- Nb2SiBBi2 in P-4m2: ML-r²SCAN K0 52 GPa